Learned estimates of DFT results (not calculations):

With ML-r²SCAN+U+rVV10, we obtain for the (001) surface of W2S3O15 (P21) a VBM depth below vacuum of 9.38 eV. With ML-r2SCAN meta-GGA, we obtain for dilute-limit Pt incorporation in Hf (I4/mmm, tetragonal) a solution enthalpy referenced to the pure solute element of -1.33 eV.